Within ML-r2SCAN+rVV10, monolayer GeS on HfSiS is found to have an unrelaxed W_sep of 0.3 J/m^2. monolayer TiS3 on Bi(0001) was studied in ML-r2SCAN+rVV10, where its unrelaxed W_sep equals 0.4 J/m^2.